crystal	symmetry	case	method	remark	result
SrAl2O4	Ama2	-	ML-DFT (r2SCAN)	-	estimated band gap volume deformation potential -3.84 eV
Hf5YN6	C2/m	V_N^× center	ML-DFT (r2SCAN)	-	vacancy-induced change in total magnetic moment -0.001 Bohr magnetons
amorphous Co-B-Nb (27 at.% B and 21 at.% Nb, balance Co)	-	-	ML-DFT (r2SCAN)	a learned potential made the glass	CN_avg 11.8
TaZn3Al2	P-3m1	-	ML-DFT (PBEsol)	-	E-modulus 178 GPa
YSc16Ga3Rh20	P4/mmm	-	ML-DFT (r2SCAN)	-	ε2^inter(1.25 eV) 28.7
Be3ZnGa4Si4P12	P-1	calculated at 300 K	ML-DFT (r2SCAN)	-	median free path of the heat carriers 515 nm
ordered Ga0.25In0.75P	P-43m	-	ML-r2SCAN+rVV10	-	magnetic moment 0.000 μB/atom
Ca2Bi2O7	Fd-3m	V_O^× center	ML-DFT (r2SCAN)	-	vacancy-induced change in total magnetic moment 0.001 Bohr magnetons